Surrogate-model predictions

lanthanum zirconate (110) covered by strontium titanate (110) / surrogate r2SCAN+rVV10 / work of separation 1.1 J/m²
rhombohedral gallium oxide (10-11) covered by tungsten diphosphide (021) / surrogate r2SCAN+rVV10 (remark: this method failed a lab check: work of separation) / work of separation 1.48 J/m²
ruthenium diphosphide (010) covered by PaIr3(111) / surrogate r2SCAN+rVV10 (remark: this method failed a lab check: work of separation) / work of separation 4.05 J/m²
magnesium aluminate (100) covered by tungsten mononitride (10-10) / surrogate r2SCAN+rVV10 (remark: this method failed a lab check: work of separation) / work of separation 1.17 J/m²
thorium mononitride (100) covered by TmAu(111) / surrogate r2SCAN+rVV10 / work of separation 1.99 J/m²
Ir(111) on MoO2(010) (tugarinovite structure) / surrogate r2SCAN+rVV10 (remark: this method has passed no lab check, and failed one on pairs that react) / work of separation 1.83 J/m²
Fd-3m HfMo2(100) on I4/mmm ZrAl3(001) / surrogate r2SCAN+rVV10 / work of separation 3.88 J/m²
calcium zirconate (100) covered by antimony trisulfide (100) / surrogate r2SCAN+rVV10 / work of separation 0.74 J/m²
cubic carbon(111) covered by manganese(II) oxide (100) / surrogate r2SCAN+rVV10 / work of separation 1.53 J/m²
silver aluminum selenide (101) covered by Sm2O2Te(103) / surrogate r2SCAN+rVV10 / work of separation 0.81 J/m²
Nb3S4(10-10) covered by YbPd(110) / surrogate r2SCAN+rVV10 / work of separation 2.02 J/m²
trigonal lanthanum oxide (0001) covered by platinum(100) / surrogate r2SCAN+rVV10 (remark: this method failed a lab check: work of separation) / work of separation 1.55 J/m²